Estimates, from a fitted model

Columns: ML-estimated volume per atom [Å³]; ML-estimated formation enthalpy [eV/atom]; ML-estimated highest optical phonon frequency [cm⁻¹]
K10O9H25 = 13.33 -0.87 2635
Ga6SnGd4 = 22.2 -0.71 238
Eu3In2S4F4 = 19.36 -2.61 375
PtRb = 32.6 -0.11 227
CdH2F4 = 11.03 -2.04 1850
Cd3Sc2Ge3S12 = 22.1 -1.00 426
CuVSb = 17.07 -0.11 259
Al2NiH16C16S2O8 = 11.59 -0.53 3506